Estimated by a model fitted to DFT

According to estimated r2SCAN+rVV10, Pmmn CuTe(001) on Cmcm Ca3VN3(001) (remark: this method failed a lab check: work of separation) has a W_sep of 1.01 J/m^2.